Estimated by a model fitted to DFT

* monoclinic HfO2, substitutional Mg on the Hf site immediately neighbouring Te occupying one O site: ML-HSE06 (remark: shallow levels aren't counted) thermodynamic charge transition level (+4/+2) from the valence band 1.39 eV
* monoclinic ZrO2, Li substituting for Zr and the W-on-Zr substitution on neighbouring sites: estimated HSE06 (remark: shallow levels aren't counted) transition level for -2/-3 relative to the VBM 4.22 eV
* 4H-SiC, W in interstitial configuration in the +1 charge state: surrogate r2SCAN energy barrier for diffusion (excluding formation) 2.58 eV
* diamond cubic Si, complex of substitutional cadmium on the silicon sublattice and selenium at a silicon site: ML-predicted HSE06 (remark: shallow levels aren't counted) +1/0 thermodynamic level below the CBM 0.96 eV